Learned estimates of DFT results for real and hypothetical materials (not simulated directly)

With ML-DFT (r2SCAN), we obtain for K₃Sr₅Mo₄V₄O₂₄ in #65 an energy by which FM order is favored over the best competing order of -43 meV per magnetic atom.
Calculations on AgCuFeRhO4 in Pmc21 with ML-r²SCAN+U yield an energy by which FM order is favored over the best competing order of -118 meV per magnetic atom.
With ML-r²SCAN+U, we obtain for BiFe₂SbO₈ in #3 an energy by which FM order is favored over the best competing order of -70 meV per magnetic atom.
With ML-r²SCAN+U, we obtain for Be₄ZnIn₂CoO₈ in #216 an energy by which FM order is favored over the best competing order of -5 meV per magnetic atom.